# Neural-network predictions for real and hypothetical materials (not first-principles results)

Task: estimate the ML-r2SCAN+rVV10 result for HfN(100) [Fm-3m]/CaSnF₆(11-20) [R-3], fit 2 (remark: this method failed a lab check).
Answer: work of separation W_sep 2.83 J/m²

Q: What does ML-r2SCAN+rVV10 give for Fm-3m Co2FeAl(100) on P63/mmc MoTe2(0001) (remark: this method failed a lab check)?
A: The work of separation W_sep is 1.40 J/m².

Task: estimate the ML-r2SCAN+rVV10 result for P-3m1 Cs2PtC2(10-10) on Pmn21 Cu2CdSiSe4(110) (remark: this method failed a lab check).
Answer: work of separation W_sep 0.30 J/m²

Q: What does ML-r2SCAN+rVV10 give for MgB₇(011) [Imma]/GeS(100) [Pnma] (remark: this method failed a lab check)?
A: The work of separation W_sep is 1.19 J/m².

Q: What does ML-r2SCAN+rVV10 give for Au(111) [Fm-3m]/CuGaS₂(110) [I-42d] (remark: this method failed a lab check)?
A: The work of separation W_sep is 0.98 J/m².

Q: What does ML-r2SCAN+rVV10 give for MnIr(101) [P4/mmm]/SbI₃(10-11) [R-3] (remark: this method failed a lab check)?
A: The work of separation W_sep is 1.46 J/m².

Task: estimate the ML-r2SCAN+rVV10 result for Ti₂C(111) [Fd-3m]/Nd₂O₂Te(103) [I4/mmm] (remark: this method failed a lab check).
Answer: work of separation W_sep 2.25 J/m²

Task: estimate the ML-r2SCAN+rVV10 result for BaTiO₃(110) [P4mm]/LaNbO₄(110) [C2/c] (remark: this method failed a lab check).
Answer: work of separation W_sep 1.13 J/m²

Task: estimate the ML-r2SCAN+rVV10 result for TiRu(110) [Pm-3m]/Th(111) [Fm-3m] (remark: this method failed a lab check).
Answer: work of separation W_sep 3.50 J/m²

Q: What does ML-r2SCAN+rVV10 give for NbAs(103) [I4₁md]/Ca₃SnO(110) [Pm-3m] (remark: this method failed a lab check)?
A: The work of separation W_sep is 1.19 J/m².

Q: What does ML-r2SCAN+rVV10 give for P-31c Ti6O(0001) on Ibam SiS2(100) (remark: this method failed a lab check)?
A: The work of separation W_sep is 2.51 J/m².

Q: What does ML-r2SCAN+rVV10 give for Mo₅Ge₃(110) [I4/mcm]/Ta₂Ni(101) [I4/mcm] (remark: this method failed a lab check)?
A: The work of separation W_sep is 5.07 J/m².

Task: estimate the ML-r2SCAN+rVV10 result for LiGa(111) [Fd-3m]/MoSe₂(0001) [P6₃/mmc] (remark: this method failed a lab check).
Answer: work of separation W_sep 0.50 J/m²

Task: estimate the ML-r2SCAN+rVV10 result for Pm-3m LaPb3(100) on F-43m BAs(111)A, fit 3 (remark: this method failed a lab check).
Answer: work of separation W_sep 1.89 J/m²

Task: estimate the ML-r2SCAN+rVV10 result for Co₂MnGa(110) [Fm-3m]/Ta₂O₅(100) [C2/c] (remark: this method failed a lab check).
Answer: work of separation W_sep 1.35 J/m²

Task: estimate the ML-r2SCAN+rVV10 result for Ia-3 Lu2O3(100) on P2/c Lu2WO6(001) (remark: this method failed a lab check).
Answer: work of separation W_sep 2.33 J/m²

Task: estimate the ML-r2SCAN+rVV10 result for Pnnm Zr2Se(100) on Fm-3m CoSi2(110) (remark: this method failed a lab check).
Answer: work of separation W_sep 2.71 J/m²

Q: What does ML-r2SCAN+rVV10 give for VIr₃(110) [Pm-3m]/TaRu(101) [P4/mmm] (remark: this method failed a lab check)?
A: The work of separation W_sep is 5.43 J/m².

Task: estimate the ML-r2SCAN+rVV10 result for LiBr(100) [Fm-3m]/SiO₂(101) [I-42d] (remark: this method failed a lab check).
Answer: work of separation W_sep 1.21 J/m²

Task: estimate the ML-r2SCAN+rVV10 result for CsF(110) [Fm-3m]/HgCdTe₂(112) [P-4m2] [zincblende (110)], fit 3 (remark: this method failed a lab check).
Answer: work of separation W_sep 0.38 J/m²

Q: What does ML-r2SCAN+rVV10 give for P-4m2 CdZnTe2(100) [zincblende (110)] on I-43d Bi4Ge3O12(100) (remark: this method failed a lab check)?
A: The work of separation W_sep is 0.62 J/m².

Q: What does ML-r2SCAN+rVV10 give for P-62m SrAs(10-10) on Fd-3m HfMo2(110) (remark: this method failed a lab check)?
A: The work of separation W_sep is 2.71 J/m².

Q: What does ML-r2SCAN+rVV10 give for RbF(100) [Fm-3m]/Sb₂TeSe₂(0001) [R3m] (remark: this method failed a lab check)?
A: The work of separation W_sep is 0.20 J/m².

Task: estimate the ML-r2SCAN+rVV10 result for YPd₃(111) [Pm-3m]/AlTi₄N₃(0001) [P6₃/mmc] (remark: this method failed a lab check).
Answer: work of separation W_sep 4.19 J/m²

Q: What does ML-r2SCAN+rVV10 give for Mo₃B₂(201) [P4/mbm]/Ca₃VN₃(010) [Cmcm] (remark: this method failed a lab check)?
A: The work of separation W_sep is 1.68 J/m².

Task: estimate the ML-r2SCAN+rVV10 result for PbS(100) [Fm-3m]/C(0001) [P6₃/mmc], fit 2 (remark: this method failed a lab check).
Answer: work of separation W_sep 0.35 J/m²

Task: estimate the ML-r2SCAN+rVV10 result for Fd-3m ZrW2(100) on P2/c InNbO4(010) (remark: this method failed a lab check).
Answer: work of separation W_sep 3.21 J/m²

Q: What does ML-r2SCAN+rVV10 give for BaF₂(110) [Fm-3m]/LaCuOSe(101) [P4/nmm], fit 2 (remark: this method failed a lab check)?
A: The work of separation W_sep is 0.68 J/m².

Q: What does ML-r2SCAN+rVV10 give for SrZrO₃(100) [Pm-3m]/GeSb₂Te₄(0001) [R-3m] (remark: this method failed a lab check)?
A: The work of separation W_sep is 0.40 J/m².

Q: What does ML-r2SCAN+rVV10 give for ZrTe₂(0001) [P-3m1]/IrP₃(110) [Im-3], fit 2 (remark: this method failed a lab check)?
A: The work of separation W_sep is 0.68 J/m².

Task: estimate the ML-r2SCAN+rVV10 result for Pt(100) [Fm-3m]/PbS(111) [Fm-3m] (remark: this method failed a lab check).
Answer: work of separation W_sep 1.61 J/m²

Q: What does ML-r2SCAN+rVV10 give for MoO₂(100) [P4₂/mnm]/Bi₂O₂Te(101) [I4/mmm] (remark: this method failed a lab check)?
A: The work of separation W_sep is 0.42 J/m².